Task: estimate the ML-HSE result for the V_{S} defect in tetragonal BaAgSF [P4/nmm] (remark: further charges may be stable).
Answer: transition level above valence band (+1/0) 0.8 eV

Q: What does ML-r2SCAN with HSE06 band edges give for the C_{O} defect in tetragonal CaAcGaMoO7 [I41/a] (remark: further charges may be stable)?
A: The transition level above valence band (+1/0) is 3.1 eV.

Q: What does ML-DD-RSH-CAM give for the Sn_{In} defect in rhombohedral CdInPS [R3m] (remark: further charges may be stable)?
A: The transition level above valence band (+1/0) is 1.8 eV.

Task: estimate the ML-HSE result for the Ca_{i} defect in trigonal SrCa2As2 [P-3m1] (remark: further charges may be stable).
Answer: transition level above valence band (+1/0) 2.2 eV